Crystal & Space group & System & Method & Remark & Result \\
\hline
H3 Na1 O4 Sn1 & No. 148 & - & ML-r2SCAN+rVV10 & - & static dielectric constant 6.40 \\
Mg$_{0.75}$Zn$_{0.25}$Se/MgSe$_{0.6875}$S$_{0.3125}$ interface (substrate: InP(001)) & - & - & ML-HSE06+SOC & this method failed a lab check & hole barrier from the first layer into the second 0.34 eV \\
amorphous SiO$_{2}$/HfO$_{2}$ gate stack with 50% Ge–50% Nd oxide dipole layer & - & - & ML-r2SCAN meta-GGA & a learned potential made the glass; this method failed a lab check; the HfO2 is largely crystalline & threshold shift -0.316 V \\
scandium aluminum nitride ScAl$_{3}$N$_{4}$ & No. 215 & N$_\text{Al}$ defect & ML-r2SCAN with HSE06 band edges & further charges may be stable & transition level above valence band (0/-1) 2.81 eV \\
CrGaBe$_{4}$ intermetallic & No. 26 & - & ML-r2SCAN meta-GGA & - & shear modulus 118 GPa \\
As3 Ga4 Nb1 O16 & No. 65 & - & ML-r2SCAN meta-GGA & without LO-TO splitting & highest zone-center phonon frequency 848 cm-1 \\
YBi2SbO6 & P2/c & Sb and Bi on each other's sites, charge: 0 & ML-r2SCAN+U & - & energy to exchange two nearby atoms 0.24 eV \\
CuTa2Se4 & P3m1 & - & ML-r2SCAN meta-GGA & - & shear modulus 32.1 GPa \\
TaMn$_{2}$Te$_{3}$ bilayer & - & - & ML-r2SCAN+rVV10 & this method failed a lab check & work of separation 0.333 J/m² \\
Sr4RhTaO8 & Cmmm & F on O's site & ML-r2SCAN with HSE06 band edges & further charges may be stable & transition level above valence band (+1/0) 2.29 eV \\
gallium aluminum antimonide GaAlSb$_{2}$ & No. 53 & Sb$_\text{Ga}$ defect & ML-HSE06 hybrid DFT & further charges may be stable & transition level above valence band (+1/0) 0.72 eV \\
ZrS$_{2}$ monolayer supported on NbC(100) & - & - & ML-r2SCAN+rVV10 with HSE06 band edges & this method failed a lab check & electron barrier 0.31 eV \\